Surrogate-model predictions

Calculations on the Mg_Hf-Fe_i pair in polar orthorhombic HfO2 with ML-estimated HSE06 (remark: shallow levels aren't counted) yield a transition level above valence band (-2/-4) of 5.74 eV.